Estimated by a model fitted to DFT

La2O3 (space group P-3m1), interstitial phosphorus diffusion, hexagonal, charge +3 by ML-HSE06 -> hopping barrier for long-range diffusion 1.85 eV